Estimated by a model fitted to DFT

Compound  Method  Remark  Result
CaIr2P2(10-10) on top of CsPbF3(100)  ML-r2SCAN+rVV10  -  work of interfacial separation 0.98 J/m²
Re(0001) on top of WO3(001)  ML-r2SCAN+rVV10  this method failed a lab check: a work of adhesion's change between two substrates  work of separation (WoS) 1.13 J/m²
Fd-3m TiW(110) [bcc (110)] on F-43m BP(111)B  ML-r2SCAN+rVV10  this method failed a lab check: work of separation  work of interfacial separation 3.34 J/m²
Pm-3m TaIr3(100) on Fdd2 Sr3P4(100)  ML-r2SCAN+rVV10  this method failed a lab check: work of separation  work of interfacial separation 3.74 J/m²